Machine-learning estimates, not calculations

Q: What does ML-HSE06 give for interstitial F paired with substitutional Nb on the Hf site at nearest-neighbour distance in polar orthorhombic HfO2?
A: The binding energy (positive if they attract) (Nb_Hf(-5) + F_i(-1) → Nb_Hf–F_i(-6)) is -0.12 eV.